Rough figures, taken from calculations and perturbed at random.

At the approximate r2SCAN+rVV10 with HSE06 band edges level, the conduction band discontinuity ΔEc (positive if higher in WSeS) for WSeS/ZrSeS bilayer is 0.6 eV.
If you need the conduction band discontinuity ΔEc (positive if higher in HfSeS) for HfSeS/WSeTe bilayer (remark: unreliable, as it has next to no gap), approximate r2SCAN+rVV10 with HSE06 band edges gives -0.76 eV.
Modelling MoSe2/PbFI bilayer with approximate r2SCAN+rVV10 with HSE06 band edges, one finds that the conduction band discontinuity ΔEc (positive if higher in MoSe2) is 0.77 eV.
What does approximate r2SCAN+rVV10 with HSE06 band edges give for the conduction band discontinuity ΔEc (positive if higher in GaS) of GaS/GeH bilayer? -0.7 eV.
Our approximate r2SCAN+rVV10 with HSE06 band edges estimate of the conduction band discontinuity ΔEc (positive if higher in LaOBr) for LaOBr/In2Se3-tet bilayer is 1.98 eV.
